Estimates, from a fitted model

# ML-estimated lattice part of the thermal conductivity [W/(m K)]; ML-estimated room-temperature thermal conductivity [W/(cm K)]; ML-estimated hardness [GPa]
OsPdAl6: 2.81 0.117 7.0
Ba0.92Fe3ZnSb12.04: 1.48 0.0112 3.8
Mg2NiSb2: 2.44 0.205 3.5
Fe3.94Mn0.92Os0.06Sb12.04: 1.77 0.0191 4.0
Tl2SnTe5: 0.390 0.00437 0.8
BaSr2As2: 1.71 0.0195 1.9
Ca3Mn3Pt4Ni22: 5.1 0.230 4.5
ZnBiSeO: 1.30 0.0120 1.7
O0.01Bi2Te2.68Se0.32: 0.89 0.0096 0.9
GeY3BTe7: 0.83 0.0072 2.7
Gd3ZrO5: 6.0 0.0376 9
Cs5SnBi3: 0.328 0.00480 0.9
AuEuSi: 3.59 0.086 3.8
CuIn0.45Al0.55Te2: 4.27 0.0293 2.3
GaN0.4P0.6: 32.8 0.179 11
CoBiO: 4.76 0.076 4.9